Properties predicted by machine learning for real and hypothetical materials:

1. a-SiO2/a-HfO2 interface with Ca–V oxide interlayer (cation ratio 75:25): ML-r²SCAN (remark: a learned potential made the glass; this method failed a lab check; the HfO2 is largely crystalline) change in threshold voltage -0.661 V
2. a-SiO2/a-HfO2 interface with Th–Be oxide interlayer (cation ratio 75:25): ML-r²SCAN (remark: a learned potential made the glass; this method failed a lab check; the HfO2 is largely crystalline) change in threshold voltage -0.318 V
3. a-SiO2/a-HfO2 interface with Mo–Be oxide interlayer (cation ratio 75:25): ML-r²SCAN (remark: a learned potential made the glass; this method failed a lab check; the HfO2 is largely crystalline) change in threshold voltage -0.121 V
4. a-SiO2/a-HfO2 interface with Eu–P oxide interlayer (cation ratio 50:50): ML-r²SCAN (remark: a learned potential made the glass; this method failed a lab check; the HfO2 is largely crystalline) change in threshold voltage -0.412 V
5. a-SiO2/a-HfO2 interface with Li–La oxide interlayer (cation ratio 50:50): ML-r²SCAN (remark: a learned potential made the glass; this method failed a lab check; the HfO2 is largely crystalline) change in threshold voltage -0.775 V
6. a-SiO2/a-HfO2 interface with V–Yb oxide interlayer (cation ratio 50:50): ML-r²SCAN (remark: a learned potential made the glass; this method failed a lab check; the HfO2 is largely crystalline) change in threshold voltage -0.117 V
7. amorphous SiO2/HfO2 with an oxide layer of 50% Gd and 50% Yb: ML-r²SCAN (remark: a learned potential made the glass; this method failed a lab check; the HfO2 is largely crystalline) change in threshold voltage -0.374 V
8. a-SiO2/a-HfO2 interface with Y–Zr oxide interlayer (cation ratio 75:25): ML-r²SCAN (remark: a learned potential made the glass; this method failed a lab check; the HfO2 is largely crystalline) change in threshold voltage -0.307 V